# Properties predicted by machine learning for known or invented materials

When C16H14Br2N2 (P21/c) is calculated with ML-r²SCAN+rVV10, the effective mass of electrons is 4.6 m_0.
We ran ML-DD-RSH-CAM on B7GaN37Sc28Y (P2_12_12, orthorhombic) and found that its estimated band gap is 1.81 eV.
When h-BN monolayer on a TiC (100) electrode is calculated with ML-r²SCAN+rVV10 with HSE06 band edges (remark: this method failed a lab check), the barrier height ΦBn is 3.08 eV.
When C7La10LuTa2 (I4_1/a, tetragonal) is calculated with ML-DFT-r2SCAN, the estimated band gap is 0.00 eV.
When the Ag(Nb) defect in AgNbO3 (silver niobate) (P2_1/c, monoclinic) (under the most favorable growth conditions for the defect) is calculated with ML-r²SCAN with HSE06 band edges (remark: further charges may be stable), the E_form (EF at midgap) is 1.48 eV.
We ran ML-HSE06+SOC on the InP/Cd0.125Mg0.875S0.3125Se0.6875 interface, pseudomorphic on GaAs0.625Sb0.375(110) (remark: this method failed a lab check) and found that its Ev(InP) - Ev(Cd0.125Mg0.875S0.3125Se0.6875) is 1.41 eV.
We ran ML-DFT-r2SCAN on a (0001)-oriented CaPd5 surface (P-3m1, trigonal) and found that its electron work function is 3.62 eV.
We ran ML-DFT-r2SCAN on BaIn6Pd13Sc2Sr3 (P-3m1, trigonal) and found that its bulk elastic modulus is 64 GPa.